Throughout this document, values are a machine-learned model's estimates of what the named functional would produce, not calculations or measurements. Some random noise has been added.

For a system consisting of quartz-type GeO2 with an interstitial Au atom sitting right next to an extra Fe atom between lattice sites, the ML-HSE06 defect binding energy (pair and separate parts all uncharged, positive means bound) is about 1.7 eV.
Result for Os(0001) in contact with NiGe(111) (MnP structure) across an interface containing Cl at a dose of 3.3e14 cm^-2 (remark: this method has passed no lab check, and failed one on pairs that react), ML-r2SCAN+rVV10 level, relaxed work of separation (cost per unit area of detaching the film, with the impurity on the more favourable face): 1.3 J/m2.
Checked the ML-r2SCAN segregation energy per dopant atom for an interstitial Zn atom at the interface of Si(001) with an overlayer of YRh (relaxed from COD 2310893) (remark: an idealized interface) and got -2.4 eV.
The attachment energy (one extra neutral interstitial joining a neutral cluster, positive if bound) for the Zn interstitial attached to a single ZnV defect in silicon, according to ML-HSE06, is 4.0 eV.
The ML-HSE06 result for the interstitial trapping energy of the defect in Si (Fd-3m) made by adding an extra B atom between lattice sites to a dopant-vacancy complex of composition SbV (remark: all defects neutral) is 6.7 eV.
For the interface segregation energy of C at a site normally held by Ge at the plane of contact between Mo3Ge (A15) and Ge(111) (remark: an idealized interface), ML-r2SCAN yields -1.7 eV.
ML-HSE06 predicts the stepwise interstitial binding energy for a vacancy whose nearest neighbours include one Sn in germanium after capturing Cr at an interstitial site (remark: all defects neutral) to be 2.5 eV.
When the Au_Ga substitutional defect adjacent to the Mn_i defect in GaAs (remark: all defects neutral) is treated with ML-HSE06, the pairwise binding energy is 2.1 eV.
